Learned estimates of DFT results for materials that may not exist:

Calculations on RuIn2 (Cmce) with ML-r2SCAN meta-GGA yield a ΔEf of -0.05 eV atom⁻¹.
With ML-r²SCAN+rVV10, we obtain for Zr6MoSe3I2O10 (C2/m) a ΔEf of -2.77 eV atom⁻¹.
With ML-r2SCAN meta-GGA, we obtain for In3Ti13 (Amm2) a ΔEf of -0.11 eV atom⁻¹.
Calculations on Au24F7Sb (Amm2) with ML-r2SCAN meta-GGA yield a ΔEf of -0.36 eV atom⁻¹.
With ML-r2SCAN meta-GGA, we obtain for In3AgO3 (R-3) a ΔEf of -1.16 eV atom⁻¹.
Calculations on Fe5Co5GeIr (P2_1/m) with ML-r2SCAN meta-GGA yield a ΔEf of -0.13 eV atom⁻¹.
With ML-r²SCAN+rVV10, we obtain for Pt3Zr (P6_3/mmc) a ΔEf of -1.11 eV atom⁻¹.
Calculations on PaGa2LiO6 (R3) with ML-r2SCAN meta-GGA yield a ΔEf of -2.69 eV atom⁻¹.
With ML-r2SCAN meta-GGA, we obtain for Ta2Sn2O9 (C2/c) a ΔEf of -2.49 eV atom⁻¹.
With ML-r2SCAN meta-GGA, we obtain for Ra3GeB18 (Pmc2_1) a ΔEf of -0.32 eV atom⁻¹.
With ML-r²SCAN+rVV10, we obtain for Ba3Rb2F8 (P-3m1) a ΔEf of -3.71 eV atom⁻¹.
Calculations on La3YSc3AlO12 (P1) with ML-r2SCAN meta-GGA yield a ΔEf of -3.76 eV atom⁻¹.